Properties predicted by machine learning for materials that may not exist (not calculations)

* amorphous Ge20As5Te54S21: an ML model of a learned potential density 4.68 g/cm³
* Pm-3m Ti<sub>3</sub>AlC(111)/Fm-3m SrTe(100) contact: ML-r²SCAN+rVV10 with HSE06 band edges (remark: this method failed a lab check) electron barrier 0.20 eV
* monoclinic Ca<sub>2</sub>Zn(CO<sub>3</sub>)<sub>3</sub> (C2, No. 5): ML-r2SCAN electronic permittivity by r2SCAN 2.78
* InGaAs<sub>2</sub>(001) with a Mo<sub>3</sub>Si overlayer: ML-r2SCAN interface energy 1.45 J/m²
* amorphous Hf91Ca9 oxide: ML-r²SCAN+rVV10 (remark: a learned potential made the glass) formation energy -3.72 eV/atom
* triclinic V<sub>5</sub>Sb(PO<sub>4</sub>)<sub>6</sub> (P1, No. 1), La<sub>V</sub> center: ML-HSE06 (remark: further charges may be stable) transition level above valence band (+1/0) 0.52 eV
* 3C-SiC channel with an amorphous Ca<sub>2</sub>Nb<sub>2</sub>O<sub>7</sub> dielectric: ML-r²SCAN with hybrid band edges (remark: a learned potential made the glass; this method failed a lab check) electron barrier 1.74 eV
* triclinic Ba<sub>3</sub>Si<sub>2</sub>Au<sub>6</sub>O<sub>16</sub> (P-1, No. 2), Au/Si site exchange, charge: 0: ML-r2SCAN energy to exchange two nearby atoms 3.18 eV